Sn(100)/Ca-terminated CaTiO$_{3}$(010) (orthorhombic perovskite type) interface; ML-r²SCAN+rVV10 (remark: this method failed a lab check); interfacial work of separation 0.63 J/m²
AgMg(110) on SnO2(101) (rutile structure); ML-r²SCAN+rVV10 (remark: this method failed a lab check); interfacial work of separation 2.25 J/m²
Ba(110)/SrSnO$_{3}$(001) (orthorhombic perovskite type) interface; ML-r²SCAN+rVV10 (remark: this method failed a lab check); interfacial work of separation 2.37 J/m²
Pd(111)/NbSi$_{2}$(0001) (C40 type) interface; ML-r²SCAN+rVV10 (remark: this method failed a lab check); interfacial work of separation 4.76 J/m²
Ce(111)/LiF(001) (rock salt type) interface; ML-r²SCAN+rVV10 (remark: this method failed a lab check); interfacial work of separation 0.34 J/m²
Bi(0001)/ZnGa$_{2}$O$_{4}$(001) (spinel type) interface; ML-r²SCAN+rVV10 (remark: this method failed a lab check); interfacial work of separation 0.49 J/m²
Li(110) on SiO2(111) (α-cristobalite structure); ML-r²SCAN+rVV10 (remark: this method failed a lab check); interfacial work of separation 1.43 J/m²
Co(0001)/HfSi(111) (FeB type) interface; ML-r²SCAN+rVV10 (remark: this method failed a lab check); interfacial work of separation 3.73 J/m²
Pd(001)/VSi-terminated V$_{3}$Si(001) (A15 type) interface; ML-r²SCAN+rVV10 (remark: this method failed a lab check); interfacial work of separation 5.01 J/m²
Pd(111) on B-ended ScB2(11−21) (aluminium diboride structure); ML-r²SCAN+rVV10 (remark: this method failed a lab check); interfacial work of separation 4.43 J/m²
Pt(111) on CaF2(110) (fluorite structure); ML-r²SCAN+rVV10 (remark: this method failed a lab check); interfacial work of separation 0.56 J/m²
Re(0001)/YAlO$_{3}$(001) (orthorhombic perovskite type) interface; ML-r²SCAN+rVV10 (remark: this method failed a lab check); interfacial work of separation 1.70 J/m²
Cd(0001)/Ta-terminated TaN(0001) (tungsten carbide structure) interface; ML-r²SCAN+rVV10 (remark: this method failed a lab check); interfacial work of separation 3.04 J/m²
TiAl(101) on O-ended PtCoO2(01−11) (delafossite structure); ML-r²SCAN+rVV10 (remark: this method failed a lab check); interfacial work of separation 4.05 J/m²
La(111)/V-terminated V$_{2}$AlC(0001) (211 MAX type) interface; ML-r²SCAN+rVV10 (remark: this method failed a lab check); interfacial work of separation 3.00 J/m²
K(110)/Mg-terminated KMgF$_{3}$(001) (cubic perovskite type) interface; ML-r²SCAN+rVV10 (remark: this method failed a lab check); interfacial work of separation 0.34 J/m²